Output of a DFT surrogate (not calculations)

When Na₂Mg₈CrH₆N₉ in R-3m is calculated with ML-r2SCAN, the optical permittivity ε_opt is 4.28.
When GaAs0.375Sb0.625/Al0.6875Ga0.3125Sb on InP(001) is calculated with ML-HSE06+SOC (remark: this method failed a lab check), the band offset CBM(second layer) − CBM(first layer) is 0.31 eV.